ML estimates:

ML-r2SCAN+rVV10 gives CsPdTe2 (I-4m2) a crystallographic density D<sub>x</sub> of 5.90 g/cc. ML-DFT (r2SCAN) gives Mg5Ge2Sb2 (C2/m) a crystallographic density D<sub>x</sub> of 3.92 g/cc. ML-r2SCANh predicts that Cd<sub>8</sub>Zn<sub>3</sub>PtSe<sub>12</sub> (cadmium zinc platinum selenide) (P1) has a crystallographic density D<sub>x</sub> of 5.87 g/cc. ML-DFT (r2SCAN) gives CoGa<sub>2</sub>Se<sub>4</sub> (cobalt gallium selenide) (P-3m1) a crystallographic density D<sub>x</sub> of 5.33 g/cc. ML-DFT (r2SCAN) gives MgRuO<sub>3</sub> (magnesium ruthenium oxide) (Im-3) a crystallographic density D<sub>x</sub> of 5.66 g/cc. ML-DFT (r2SCAN) predicts that Ti4H9 (I4/mmm) has a crystallographic density D<sub>x</sub> of 3.65 g/cc. ML-r2SCAN+U predicts that Li<sub>3</sub>Ba<sub>12</sub>FeO<sub>16</sub> (lithium barium iron oxide) (Im-3m) has a crystallographic density D<sub>x</sub> of 5.74 g/cc. ML-DFT (r2SCAN) gives the Ba-In-Ga-Al compound Ba<sub>2</sub>InGa<sub>3</sub>Al<sub>4</sub> (P-4m2) a crystallographic density D<sub>x</sub> of 4.98 g/cc. ML-DFT (r2SCAN) predicts that CdSnO<sub>3</sub> (cadmium tin oxide) (P2<sub>1</sub>/c) has a crystallographic density D<sub>x</sub> of 7.34 g/cc. ML-DFT (r2SCAN) gives Sr<sub>2</sub>Zr<sub>18</sub>Ga<sub>3</sub>ReC<sub>14</sub> (Pnma) a crystallographic density D<sub>x</sub> of 6.53 g/cc. ML-DFT (r2SCAN) gives the Li-V-Co compound LiVCo<sub>2</sub> (Fm-3m) a crystallographic density D<sub>x</sub> of 6.60 g/cc. ML-r2SCAN+rVV10 predicts that NaTlY<sub>2</sub>Se<sub>4</sub> (sodium thallium yttrium selenide) (P4<sub>2</sub>/m) has a crystallographic density D<sub>x</sub> of 5.64 g/cc.